ML estimates for known or invented materials (not simulated directly):

Calculations on GaAu₂Hf₂Sb (I4̄2d) with ML-DFT-r2SCAN yield a hole Fröhlich parameter α_h of 0.211.